Surrogate-model predictions

Formula	Theory	Remark	Interface separation energy [J/m^2]
orthorhombic TaNi3(010)/tetragonal CuAlTe2(110) interface	estimated r2SCAN+rVV10	this method failed a lab check: work of separation	2.61
Pm-3n Nb3Ge(110) on Fm-3m Ag(100)	estimated r2SCAN+rVV10	-	2.75